Properties predicted by machine learning for materials that may not exist (not simulated directly).

| Crystal | Theory | Shortest distance across the interface [Å] |
|---|---|---|
| film of KF(100) (Fm-3m) on LaCuO3(01-12) (R-3c) | ML-r2SCAN+rVV10 | 2.34 |
| film of Co(10-10) (P63/mmc) on AlF3(11-20) (R-3c) | ML-r2SCAN+rVV10 | 2.04 |
| film of Bi2O2Te(103) (I4/mmm) on MgTe2(110) (Pa-3), coincidence cell 2 | ML-r2SCAN+rVV10 | 1.98 |
| film of Ag2SO4(001) (Fddd) on AlF3(0001) (R-3c), coincidence cell 4 | ML-r2SCAN+rVV10 | 1.90 |
| I4/mcm W5Si3(101) on Fm-3m NaBr(100) | ML-r2SCAN+rVV10 | 2.79 |
| film of Nb5Te4(100) (I4/m) on TiTc(100) (Pm-3m) | ML-r2SCAN+rVV10 | 2.55 |
| film of TaNi2(110) (I4/mmm) on Ti2AlC(0001) (P63/mmc) | ML-r2SCAN+rVV10 | 2.45 |
| film of Ir(110) (Fm-3m) on BaNbO3(100) (Pm-3m) | ML-r2SCAN+rVV10 | 2.16 |
| film of KCl(100) (Fm-3m) on Bi2Te2Se(0001) (R-3m) | ML-r2SCAN+rVV10 | 3.65 |
| film of PtTe2(0001) (P-3m1) on Mg2Sn(110) (Fm-3m) | ML-r2SCAN+rVV10 | 2.86 |
| film of TaN(10-10) (P-62m) on Ba2PbO4(001) (I4/mmm) | ML-r2SCAN+rVV10 | 1.86 |
| film of ScSi(001) (Cmcm) on YSi2(10-10) (P6/mmm) | ML-r2SCAN+rVV10 | 2.39 |
| F-43m ZnSe(111)B on F-43m GaP(100), fit 2 | ML-r2SCAN+rVV10 | 2.29 |
| film of IrO2(110) (P42/mnm) on Pb2ZrTiO6(110) (I4mm) [perovskite (100)] | ML-r2SCAN+rVV10 | 1.97 |
| film of LaRh(010) (Cmcm) on CoSi(100) (P213) | ML-r2SCAN+rVV10 | 2.37 |
| film of GaAs(110) (F-43m) on CaCN2(01-12) (R-3m) | ML-r2SCAN+rVV10 | 2.10 |